Estimated by a model fitted to DFT

orthorhombic HfO$_2$ (hafnium oxide) (space group #29), tungsten replacing hafnium paired with interstitial iron ($\mathrm{W_{Hf}}$–$\mathrm{Fe_{i}}$) by surrogate HSE → binding energy (positive if they attract) (between neutral defects) 0.51 eV